Estimates, from a fitted model

# ML-estimated high-frequency dielectric constant
KGa2LaO5 is 3.5
MnNi0.9Zn0.1F6 is 2.7
Ca2Fe12Mg2O22 is 5.3
CoO4Te34 is 21
AlMo2O8Rb is 3.1
N3O is 2.8
Bi0.01P0.99 is 10
NaBr0.03Cl0.97 is 2.3
Dy3S7Sb2 is 8
LaCl3O12 is 2.7
Nb2NiS5 is 23
H3P is 3.0
AgS4Zr2 is 8
KCl0.2Br0.8 is 2.3
Cs3I7Sn is 4.2
Ag2Br2Cl4Te is 4.5
Cl11Cs3HgSc2 is 3.0
I-42d MnP2F12 is 1.8
F-43m Cu0.95Ag0.05Cl is 3.7
Dy2O7Ru2 is 6.8
Cu9Ge4Rb2S12Te2 is 7.0
Eu2Ge3K4Se12Zn2 is 5.1
KI2O2F7 is 2.6
Cu2ZnSnS0.6Se3.4 is 9